Calculated results with some random noise added

crystal; space group; system; method; diffusion barrier (in all three dimensions) [eV]
SiC; F-43m; C-site B with an adjacent C vacancy [+1], 3C; approximate r2SCAN; 5.84